Na2BeTe2 (Ibam) by ML-r2SCAN+rVV10 => valence-band density-of-states effective mass 1.67 m_e